CaTa6Ni7Ge3 (Imm2); ML-r2SCAN; position of the reflectivity dip 555 nm
Sr3BaCu3 (C2/m); ML-r2SCAN; single-crystal elastic constant C33 34 GPa
BaMg7 (Fm-3m); ML-r2SCAN; reflectivity at 550 nm 77.7 %
Pb2GeO4 (P-1); ML-r2SCAN shifted to the HSE06 gap; long-wavelength limit of the optical refractive index n∞ 2.12